Estimates, from a fitted model

Columns: ML-estimated thermal conductivity [W/(m K)]; ML-estimated volume per atom [Å³ per atom]; ML-estimated melting point [K]; ML-estimated coefficient of linear thermal expansion [ppm/°C]
La3HoCa4O10 is 1.40, 15.4, 2183, 11.3
Na3Sc2AsS6 is 1.26, 21, 1221, 19.8
PdTa2O6 (C2/m, #12) is 7.1, 12.0, 1952, 4.2
BaZnBi0.05P0.95F is 2.13, 21, 1517, 16.3
RuSi0.41Ge0.59 is 6.1, 13.6, 1819, 9.3
Nb6Tb2H2O17 is 1.66, 11.6, 1783, 7.9
Al0.29Ga0.71N is 33.7, 11.2, 2256, 4.1
GdCoO3 is 5.6, 10.5, 2041, 10.0
KSbTe2 is 0.80, 35, 913, 25.5
Al4Sb6Yb5 is 1.95, 27, 1459, 13.3
BiAgO2 is 1.75, 17.5, 1201, 9.6
Cd0.58Mn0.42Se is 2.22, 26, 1398, 5.3
Sc0.5Yb1.5Si2O7 is 3.87, 12.3, 2129, 4.4
TiTe5 is 5.9, 31, 895, 14.6
NiAsS3 is 3.60, 18.8, 932, 14.1
Hg3OF is 1.06, 19.0, 656, 22.4
LiAlS2 is 10.4, 19.7, 1498, 9.0
Mg0.19Zn0.81Se is 4.34, 23, 1621, 7.5
K2GeBr6 is 0.61, 31, 721, 37.6
CoPSe3 is 5.2, 21, 1003, 12.9
BiCuIO is 0.90, 22, 933, 16.4
BiSbAs3 is 1.20, 26, 780, 12.3
Cs0.04NdTl0.96Te2 is 0.85, 35, 1426, 16.7
W4Gd3Na2BrO17 is 1.82, 13.7, 1489, 12.2